Surrogate-model predictions

Formula, Functional, Remark, Work of separation [J/m²]
film of MgAu(111) [Pm-3m] on InSe(0001) [P63/mmc], estimated r2SCAN+rVV10, this method failed a lab check: work of separation, 0.5
film of TaO2(110) [P42/mnm] on Pd3S(001) [Cmcm], estimated r2SCAN+rVV10, -, 1.5
film of Ti2AlN(0001) [P63/mmc] on SrGa2Te4(010) [Cccm], estimated r2SCAN+rVV10, this method failed a lab check: work of separation, 1.8
Im-3m Mo(100) on Fm-3m DyH2(111), estimated r2SCAN+rVV10, -, 2.8
I-42d CuInSe2(101) on P42/mnm MgH2(110), estimated r2SCAN+rVV10, -, 0.9
film of Pd4S(100) [P-421c] on MnPt(110) [P4/mmm], estimated r2SCAN+rVV10, -, 3.5
film of Cu(100) [Fm-3m] on MgBr2(0001) [P-3m1], estimated r2SCAN+rVV10, this method failed a lab check: work of separation, 0.3
film of AgScO2(0001) [R-3m] on Ag2SiS3(10-1) [P21/c], estimated r2SCAN+rVV10, -, 0.9
film of Ta5N6(0001) [P63/mcm] on PtSn2(111) [Fm-3m], estimated r2SCAN+rVV10, -, 2.1
I4/mcm V5Si3(101) on R-3c RhF3(01-12), estimated r2SCAN+rVV10, this method failed a lab check: work of separation, 3.3
film of Co2MnSi(111) [Fm-3m] on K2PtCl6(111) [Fm-3m], estimated r2SCAN+rVV10, this method failed a lab check: work of separation, 1.3
film of LaCd(110) [Pm-3m] on ZrIr3(111) [Pm-3m], estimated r2SCAN+rVV10, -, 3.3
film of Co(110) [Fm-3m] on ScF3(100) [Pm-3m], estimated r2SCAN+rVV10, this method failed a lab check: work of separation, 0.4
film of ZnSnF6(01-12) [R-3] on CuGaS2(103) [I-42d], estimated r2SCAN+rVV10, -, 0.4
film of Pt2B(0001) [P63/mmc] on Ho2O2Se(0001) [P-3m1], estimated r2SCAN+rVV10, this method failed a lab check: work of separation, 1.2
film of PtSn(10-10) [P63/mmc] on MgRh2O4(111) [Fd-3m], estimated r2SCAN+rVV10, this method failed a lab check: work of separation, 2.5
film of B6O(01-12) [R-3m] on CaTiO3(010) [Pnma], estimated r2SCAN+rVV10, -, 2.7
film of LaRh2(100) [Fd-3m] on AgScSe2(10-14) [P-3m1], estimated r2SCAN+rVV10, this method failed a lab check: work of separation, 2
film of MgPSe3(0001) [R-3] on AlInN2(010) [Pmc21] [wurtzite (10-10)], estimated r2SCAN+rVV10, -, 0.5
Pnnm CuSe2(010) on Pca21 ZrO2(110), estimated r2SCAN+rVV10, this method failed a lab check: work of separation, 0.7
film of NaI(110) [Fm-3m] on AgAlSe2(101) [I-42d], estimated r2SCAN+rVV10, -, 0.5
film of NbAu2(10-11) [P6/mmm] on Be(0001) [P63/mmc], estimated r2SCAN+rVV10, -, 3.3
film of TaN(100) [Fm-3m] on CoPt(101) [P4/mmm], estimated r2SCAN+rVV10, -, 3.3
film of TiRe(100) [Pm-3m] on CaAg(010) [Cmcm], estimated r2SCAN+rVV10, -, 2.7
film of LaScO3(100) [Pnma] on BaTiO3(010) [Amm2], estimated r2SCAN+rVV10, -, 2.7
film of Ta2Ni(110) [I4/mcm] on NbAs2(10-1) [C2/m], estimated r2SCAN+rVV10, -, 3.6
film of V2B3(010) [Cmcm] on TlI(010) [Cmcm], estimated r2SCAN+rVV10, this method failed a lab check: work of separation, 1.2
film of K(110) [Im-3m] on Nb3Te(110) [Pm-3n], estimated r2SCAN+rVV10, -, 0.9
film of Au(111) [Fm-3m] on SrY2O4(001) [Pnma], estimated r2SCAN+rVV10, this method failed a lab check: work of separation, 1
film of Ta2Ni(101) [I4/mcm] on TiRe(111) [Pm-3m], estimated r2SCAN+rVV10, -, 6.1
film of KLaTe2(11-20) [R-3m] on BiOBr(001) [P4/nmm], estimated r2SCAN+rVV10, -, 0.3
film of ZrC(100) [Fm-3m] on Na2S(110) [Fm-3m], estimated r2SCAN+rVV10, this method failed a lab check: work of separation, 0.7